## RhMg₁₁Y (C2/m, #12)
ML-DFT (r2SCAN) results
heat of formation: -0.12 eV per atom

## bilayer SiAs
ML-r2SCAN+rVV10 results
remark: this method failed a lab check
work of separation W_sep: 0.257 J m⁻²

## P63/mmc Ti3Al(0001) on C2/c CaGa4O7(110), fit 2
ML-r2SCAN+rVV10 with HSE06 band edges results
remark: this method failed a lab check
n-SBH: 0.17 eV

## Ag2Al2SeS3 (C2), Ag vacancy
ML-r2SCAN with HSE06 band edges results
remark: further charges may be stable
(1−/0) charge transition level above the VBM: 0.34 eV